These calculated values have been blurred a little, so none is exact

GaN, pair made of Mn incorporated on the Ga sublattice and Li at an interstitial site; approximate HSE06; E_bind for EF at the CBM (positive if bound): 0.67 eV
monoclinic ordered Hf0.5Zr0.5O2 [Pc], pair made of W incorporated on the Hf sublattice and H at an interstitial site, ordered alloy phase; approximate HSE06; E_bind for neutral defects (positive if bound): 1.42 eV